Machine-learning estimates, not calculations

Compound & Theory & Remark & Result \\
\hline
Ir2Si(100)/YRh2(110) junction & surrogate r2SCAN+rVV10 & - & separation work 4.44 J/m² \\
LaSn3(111)/Mg(0001) junction & surrogate r2SCAN+rVV10 & - & separation work 1.32 J/m² \\
P6/mmm TaB2(10-11) on P-3m1 Ti2O(01-11) & surrogate r2SCAN+rVV10 & - & separation work 3.28 J/m² \\
Fd-3m YRh2(111) on P-3m1 HfTe2(0001) & surrogate r2SCAN+rVV10 & - & separation work 1.65 J/m² \\
P4/nmm TaMoN(001) on P63/mmc Ti2AlN(0001) & surrogate r2SCAN+rVV10 & - & separation work 3.38 J/m² \\
Hf2Te(100)/cubic ZrO2(110) junction & surrogate r2SCAN+rVV10 & this method failed a lab check: work of separation & separation work 1.55 J/m² \\
Pt(111) bonded to Sc-terminated ScB2(0001) & surrogate r2SCAN+rVV10 & this method has passed no lab check, and failed one on pairs that react & ideal work of separation (W_sep) 5.51 J/m² \\
Ni2Si(001)/TaMoN(001) junction & surrogate r2SCAN+rVV10 & - & separation work 2.32 J/m² \\